Fm-3m BaO(100)/P2<sub>1</sub>/m PbTi<sub>3</sub>O<sub>7</sub>(100) interface by ML-r2SCAN+rVV10 (remark: this method failed a lab check) -> interfacial work of separation 1.06 J m⁻²
Fm-3m Pb(100)/Pa-3 RuTe<sub>2</sub>(100) interface by ML-r2SCAN+rVV10 (remark: this method failed a lab check) -> interfacial work of separation 0.99 J m⁻²
P4mm BaTiO<sub>3</sub>(110)/I4/mmm Pt<sub>2</sub>Si(112) interface by ML-r2SCAN+rVV10 (remark: this method failed a lab check) -> interfacial work of separation 1.36 J m⁻²
Fm-3m Pt(111)/P4<sub>2</sub>/mnm ZnSb<sub>2</sub>O<sub>6</sub>(100) interface, coincidence cell 2 by ML-r2SCAN+rVV10 (remark: this method failed a lab check) -> interfacial work of separation 1.50 J m⁻²
P-6m2 WN(10-10)/P6<sub>3</sub>/mmc MoTe<sub>2</sub>(0001) interface by ML-r2SCAN+rVV10 (remark: this method failed a lab check) -> interfacial work of separation 0.47 J m⁻²
Cmcm CrB(010)/C2/m Al<sub>2</sub>O<sub>3</sub>(100) interface by ML-r2SCAN+rVV10 (remark: this method failed a lab check) -> interfacial work of separation 1.59 J m⁻²
P-4m2 Si<sub>3</sub>Ge(110) [diamond structure (100)]/I-42d CdGeAs<sub>2</sub>(110) interface by ML-r2SCAN+rVV10 (remark: this method failed a lab check) -> interfacial work of separation 1.77 J m⁻²
R-3m NaN<sub>3</sub>(01-12)/Fd-3m Si(110) interface, coincidence cell 3 by ML-r2SCAN+rVV10 (remark: this method failed a lab check) -> interfacial work of separation 0.68 J m⁻²
Fm-3m Pb(100)/Cm InGa<sub>3</sub>N<sub>4</sub>(010) [wurtzite (11-20)] interface by ML-r2SCAN+rVV10 (remark: this method failed a lab check) -> interfacial work of separation 1.06 J m⁻²
Pm-3m YZn(100)/Fm-3m NaBr(100) interface by ML-r2SCAN+rVV10 (remark: this method failed a lab check) -> interfacial work of separation 0.51 J m⁻²
I4<sub>1</sub>/amd ZrSiO<sub>4</sub>(100)/I4<sub>1</sub>/amd TiO<sub>2</sub>(101) interface by ML-r2SCAN+rVV10 (remark: this method failed a lab check) -> interfacial work of separation 1.14 J m⁻²
I4/mcm Zr<sub>2</sub>Ni(101)/P-4m2 InGaP<sub>2</sub>(001) [zincblende (100)] interface by ML-r2SCAN+rVV10 (remark: this method failed a lab check) -> interfacial work of separation 3.06 J m⁻²
Pnma Sb<sub>2</sub>S<sub>3</sub>(100)/P-3m1 ZrS<sub>2</sub>(0001) interface by ML-r2SCAN+rVV10 (remark: this method failed a lab check) -> interfacial work of separation 0.22 J m⁻²
P6<sub>3</sub>/mmc Zr(0001)/Pnma SnSe(100) interface by ML-r2SCAN+rVV10 (remark: this method failed a lab check) -> interfacial work of separation 2.39 J m⁻²
I4/mmm In(101)/P3<sub>1</sub>21 BaZnO<sub>2</sub>(0001) interface by ML-r2SCAN+rVV10 (remark: this method failed a lab check) -> interfacial work of separation 1.24 J m⁻²
R-3m Ti<sub>5</sub>Al<sub>2</sub>C<sub>3</sub>(0001)/Fd-3m Si(111) interface by ML-r2SCAN+rVV10 (remark: this method failed a lab check) -> interfacial work of separation 3.95 J m⁻²
I-42m Cu<sub>2</sub>CdSnTe<sub>4</sub>(001)/R-3c Al<sub>2</sub>O<sub>3</sub>(0001) interface by ML-r2SCAN+rVV10 (remark: this method failed a lab check) -> interfacial work of separation 0.69 J m⁻²
Im-3m W(110) on F-43m CdTe(100) by ML-r2SCAN+rVV10 (remark: this method failed a lab check) -> interfacial work of separation 2.15 J m⁻²
P6<sub>3</sub>/mmc Ta<sub>2</sub>GaC(0001)/Pm-3m LaZn(110) interface, coincidence cell 3 by ML-r2SCAN+rVV10 (remark: this method failed a lab check) -> interfacial work of separation 3.19 J m⁻²
Pm-3m FeRh(100)/P-42<sub>1</sub>m BaS<sub>3</sub>(001) interface by ML-r2SCAN+rVV10 (remark: this method failed a lab check) -> interfacial work of separation 3.02 J m⁻²
I4/mmm HfH2(101) on Pca21 HfO2(100) by ML-r2SCAN+rVV10 (remark: this method failed a lab check) -> interfacial work of separation 1.88 J m⁻²
Pnma SrHfO<sub>3</sub>(010)/Pnma CaSnO<sub>3</sub>(010) interface, coincidence cell 2 by ML-r2SCAN+rVV10 (remark: this method failed a lab check) -> interfacial work of separation 3.06 J m⁻²
Fm-3m Mg<sub>2</sub>Sn(111)/I4/mmm La<sub>2</sub>O<sub>2</sub>Te(101) interface by ML-r2SCAN+rVV10 (remark: this method failed a lab check) -> interfacial work of separation 1.02 J m⁻²
P4/nmm WO<sub>3</sub>(001)/P6/mmm HfB<sub>2</sub>(11-20) interface by ML-r2SCAN+rVV10 (remark: this method failed a lab check) -> interfacial work of separation 2.08 J m⁻²
Fm-3m Pt(110)/P6<sub>3</sub>mc BeO(11-20) interface by ML-r2SCAN+rVV10 (remark: this method failed a lab check) -> interfacial work of separation 1.02 J m⁻²
P4<sub>2</sub>/mnm MoO<sub>2</sub>(100)/F-43m ThNiSn(110) interface, coincidence cell 2 by ML-r2SCAN+rVV10 (remark: this method failed a lab check) -> interfacial work of separation 2.06 J m⁻²
R-3m KPrS<sub>2</sub>(10-14)/F-43m AlAs(110) interface by ML-r2SCAN+rVV10 (remark: this method failed a lab check) -> interfacial work of separation 0.58 J m⁻²
Pm-3n Nb<sub>3</sub>Au(100)/F-43m CdS(110) interface by ML-r2SCAN+rVV10 (remark: this method failed a lab check) -> interfacial work of separation 2.26 J m⁻²
F-43m BN(100)/P2<sub>1</sub>/c LaTaO<sub>4</sub>(001) interface, coincidence cell 2 by ML-r2SCAN+rVV10 (remark: this method failed a lab check) -> interfacial work of separation 2.32 J m⁻²
P2<sub>1</sub>/c As<sub>2</sub>Se<sub>3</sub>(010)/R-3m BaNiF<sub>6</sub>(11-20) interface by ML-r2SCAN+rVV10 (remark: this method failed a lab check) -> interfacial work of separation 0.36 J m⁻²
P6<sub>3</sub>/mmc Co(10-11)/I4<sub>1</sub>md TaAs(101) interface by ML-r2SCAN+rVV10 (remark: this method failed a lab check) -> interfacial work of separation 3.59 J m⁻²
Fm-3m Ca(110) on Fm-3m VN(100) by ML-r2SCAN+rVV10 (remark: this method failed a lab check) -> interfacial work of separation 1.57 J m⁻²